At the ML-r2SCAN with HSE06 band edges level, Si on Mn's site in Cu2MnSiSe4 (I-42m) (remark: further charges may be stable) shows a charge-state transition level (−/0) referenced to the VBM of 1.7 eV. At the ML-r2SCAN+rVV10 with HSE06 band edges level, S vacancy in HgZn4Te4S (Imm2) (remark: further charges may be stable) shows a charge-state transition level (−/0) referenced to the VBM of 1.3 eV. At the ML-hybrid DFT (HSE06) level, the Bi_{Ge} defect in Ge2SSe (P21/m, no. 11) (remark: further charges may be stable) shows a charge-state transition level (−/0) referenced to the VBM of 1.2 eV. At the ML-r2SCAN with HSE06 band edges level, the Ti_{Nb} defect in NbO4Y (I41/a, no. 88) (remark: further charges may be stable) shows a charge-state transition level (−/0) referenced to the VBM of 1.1 eV. According to ML-r2SCAN+rVV10 with HSE06 band edges, the C_{S} defect in MoS2Se2W (P-6m2, no. 187) (remark: further charges may be stable) has a charge-state transition level (−/0) referenced to the VBM of 0.5 eV. According to ML-hybrid DFT (HSE06), the Ti_{Dy} defect in Bi2DyIO4 (P4/mmm, no. 123) (remark: further charges may be stable; 4f levels left out) has a charge-state transition level (−/0) referenced to the VBM of 2.7 eV. At the ML-hybrid DFT (HSE06) level, Hf on Ge's site in Ca2GeO4 (Pnma) (remark: further charges may be stable) shows a charge-state transition level (−/0) referenced to the VBM of 5.6 eV. According to ML-DD-RSH-CAM, the F_{i} defect in F10Lu3Na (Fm-3m, no. 225) (remark: further charges may be stable) has a charge-state transition level (−/0) referenced to the VBM of 3.8 eV. At the ML-hybrid DFT (HSE06) level, the As_{O} defect in Ba2O9P2Te (P-1, no. 2) (remark: further charges may be stable) shows a charge-state transition level (−/0) referenced to the VBM of 2.6 eV. According to ML-hybrid DFT (HSE06), the C_{Te} defect in Cd2Te3Zn (Cc, no. 9) (remark: further charges may be stable) has a charge-state transition level (−/0) referenced to the VBM of 0.4 eV. At the ML-DD-RSH-CAM level, Rh on Sn's site in Sn3ZrO8 (P1) (remark: further charges may be stable) shows a charge-state transition level (−/0) referenced to the VBM of 2.9 eV. At the ML-hybrid DFT (HSE06) level, the As_{Se} defect in Se2Sn (R3m, no. 160) (remark: further charges may be stable) shows a charge-state transition level (−/0) referenced to the VBM of 0.7 eV. At the ML-r2SCAN+rVV10 with HSE06 band edges level, the Li_{Ca} defect in AlAsCaCdSi (P3m1, no. 156) (remark: further charges may be stable) shows a charge-state transition level (−/0) referenced to the VBM of 0.0 eV. According to ML-r2SCAN with HSE06 band edges, a vanadium dopant on a copper site in BaCu2Se2 (Pnma, no. 62) (remark: further charges may be stable) has a charge-state transition level (−/0) referenced to the VBM of 1.5 eV. According to ML-r2SCAN with HSE06 band edges, the Li_{Be} defect in Be2N2Sr (I4/mcm, no. 140) (remark: further charges may be stable) has a charge-state transition level (−/0) referenced to the VBM of 1.0 eV. According to ML-r2SCAN with HSE06 band edges, the Cr_{Ge} defect in GeP2Sr5 (P212121, no. 19) (remark: further charges may be stable) has a charge-state transition level (−/0) referenced to the VBM of 0.7 eV.